formula & space group & functional & remark & estimated minimum vertical gap between the valence and conduction bands [eV] \\
\hline
KNa$_{2}$SbF$_{6}$ & R3 & ML-DFT-r2SCAN & - & 5.17 \\
Sr2NbN3 & C2/c & ML-DFT-HSE06 & - & 3.28 \\
NaGa$_{4}$P$_{3}$Se$_{2}$ & P1 & ML-r2SCAN+rVV10 & - & 1.76 \\
TiH$_{2}$S & R3m & ML-DFT-r2SCAN & - & 0.50 \\
Sm$_{2}$GeO$_{5}$ & I4$_{1}$/amd & ML-r2SCAN+U & 4f levels left out & 4.33 \\
Sr$_{5}$As$_{4}$ & Cmce & ML-r2SCAN+rVV10 & - & 0.91 \\
EuS2O2N2 & P1 & ML-DFT-HSE06 & - & 1.74 \\
C$_{22}$H$_{17}$Re & C2 & ML-DFT-HSE06 & - & 3.27 \\
Li$_{4}$C$_{3}$ & C2/m & ML-DFT-HSE06 & - & 2.43 \\
Ba$_{3}$In$_{6}$Si$_{2}$O$_{16}$ & C2 & ML-DFT-r2SCAN & - & 2.47 \\
Ag$_{2}$MgSiO$_{4}$ & Pmn2$_{1}$ & ML-DFT-HSE06 & - & 2.51 \\
NH4NiF3 & Pna21 & ML-DFT-HSE06 & - & 5.76 \\
Bi$_{2}$ZnGeO$_{6}$ & R3 & ML-r2SCAN+U & - & 3.53 \\
Ca$_{5}$Sn$_{2}$N$_{6}$ & Pbam & ML-DFT-r2SCAN & - & 1.49 \\
IrN$_{2}$O$_{5}$ & C2/c & ML-r2SCAN+rVV10 & - & 0.51 \\
Ca$_{2}$AgAtS$_{6}$ & R3 & ML-DFT-HSE06 & - & 1.54 \\
KTlAl$_{2}$Cl$_{8}$ & R-3 & ML-r2SCAN+rVV10 & - & 5.67 \\
K$_{3}$PO$_{4}$ (TKP) & Pmn2$_{1}$ & ML-DFT-PBEsol & - & 3.79 \\
Ag3Br2I & P3m1 & ML-DFT-HSE06 & - & 2.23 \\
PbZnVO4(OH) & Pnma & ML-DFT-r2SCAN & - & 3.06 \\
Fr4RaFe2Sn4Se9 & C2/m & ML-DFT-HSE06 & - & 1.75 \\
Ba2As2O5 & P21/c & ML-DFT-r2SCAN & - & 3.33 \\
Hf2SnPbO8 & C2221 & ML-DFT-r2SCAN & - & 2.00 \\
B$_{34}$H$_{42}$Cl$_{2}$As$_{2}$ & P-1 & ML-DFT-HSE06 & - & 5.12 \\
Ca2Si(P2O7)2 & C2/c & ML-DFT-HSE06 & - & 7.54 \\
RbTbZrCuBiSe$_{6}$ & P2$_{1}$/m & ML-r2SCAN+rVV10 & 4f levels left out & 0.78 \\
Sr$_{3}$CaSn$_{4}$O$_{12}$ & Pm & ML-DFT-HSE06 & - & 3.80 \\
Al$_{2}$SbPN$_{4}$O$_{2}$ & Cc & ML-DFT-r2SCAN & - & 3.01 \\
CsTlAl$_{2}$Cl$_{8}$ & R-3 & ML-r2SCAN+rVV10 & - & 5.53 \\
Ba$_{2}$PdTiO$_{6}$ & P2$_{1}$/c & ML-DFT-HSE06 & - & 2.40 \\
La$_{3}$Gd$_{4}$FeO$_{11}$ & I-4m2 & ML-DFT-HSE06 & - & 2.50 \\
HfPH & P-6m2 & ML-DFT-r2SCAN & - & 0.67 \\